| crystal | symmetry | theory | elastic constant (C44) [GPa] |
|---|---|---|---|
| Mg4Ti3TaO12 | Im-3m | ML-r²SCAN+U | 93.3 |